Rough figures, taken from calculations and perturbed at random.

In the approximate HSE description of C on O's site in alpha-Al2O3 (R-3c), the metastable (+2/+1) charge transition level below the CBM is 4.9 eV.
The predicted (+3/+1) charge transition level above the VBM for the Sn_{Zn}–Al_{Zn} pair in B4 ZnO, using approximate r²SCAN, is about 1.0 eV.
Note that the approximate r²SCAN energy of the lowest-lying structure found with net charge -4 and pair distance 4.68 Å, referenced to the closest pair for the Va_{Zn}–Va_{Zn} pair in InGaZnO4 (P2/m, chemically ordered alloy) (remark: v_Zn–v_Zn(-4) may not be converged; v_Zn–v_Zn can rearrange into a lower defect) is about 0.18 eV.
For vacancy-assisted diffusion of substitutional sulfur on phosphorus sites in zinc-blende InP (F-43m, q=0), the migration barrier for 3D diffusion expected from approximate HSE is about 1.88 eV.
For diffusion of interstitial sulfur in tetragonal SnO (P4/nmm, q=0), the upper limit on E_mig for 3D diffusion expected from approximate r²SCAN is about 2.9 eV.
Approximate r²SCAN with HSE06 band edges puts the Schottky barrier Φ_p for HfPt3/InGaP2 (001) (remark: this method failed its lab check) at about 1.2 eV.
The conduction-band edge of In0.6875Al0.3125As above that of In0.5625Ga0.4375As obtained with approximate HSE06 + SOC for the In0.5625Ga0.4375As/In0.6875Al0.3125As heterojunction, strained to InP (001) is 0.26 eV.
Approximate r²SCAN | a-HfO2 covered by Sc3Mo (remark: a learned potential made the glass) | unrelaxed interfacial separation energy per unit area | about 4.16 J/m²
[approximate HSE] The association energy ((Ti_{Mg}-H_{i})′ from Ti_{Mg}^× + H_{i}′, positive = bound) for Ti on Mg's site next to interstitial H in MgO (Fm-3m) is 1.00 eV.
The approximate r²SCAN result for the upper limit on E_mig for 3D diffusion of Si migration by the interstitial mechanism in TiO2 (P42/mnm, rutile, charge +4) is 1.67 eV.
The value we adopt for the approximate PBE0 association energy ((N_{O}-W_{Hf})^••••• from N_{O}^••• + W_{Hf}^••, positive = bound) of N on O's site next to W on Hf's site in HfZrO4 (Pc, an ordered alloy) (remark: N_O–W_Hf(+5) may not be converged; a level of N_O–W_Hf may be missing) is about -0.08 eV.
Modelling hexagonal C (0001) on trigonal SrZn2P2 (0001) (remark: this method failed a lab check: a barrier's change between two metals on one substrate) with approximate r²SCAN+rVV10 with HSE06 band edges, one finds that the Schottky barrier Φ_p is about 0.63 eV.
For a-ZrO2 covered by AgRu (remark: a learned potential made the glass), the unrelaxed interfacial separation energy per unit area at the approximate r²SCAN level of theory is 0.7 J/m².
The approximate r²SCAN number for the migration energy for two-dimensional diffusion in the (0 0 1) plane of diffusion of interstitial argon in corundum Al2O3 (R-3c, q=0) (remark: The lowest form's or the saddle's largest moves, in the smaller cell and then in HSE06, add up to over 0.8 Å, so HSE06's value is less sure) is about 1.59 eV.
Note on As for Si in the film (site 1, with 1 Ti, 1 Ge and 3 Si as neighbours) at a contact of amorphous Ti0.50(Si,Ge)0.50 on Si0.5Ge0.5, sample 12: electron Schottky barrier shift Δφ_Bn with approximate r²SCAN (VASP, relaxed) is -0.10 eV.
For the Ga_{Zr}–C_{O} pair in monoclinic ZrO2 (P21/c), the energy of the lowest-lying structure found with net charge -3 and pair distance 4.05 Å, referenced to the closest pair expected from approximate r²SCAN is about 0.61 eV.
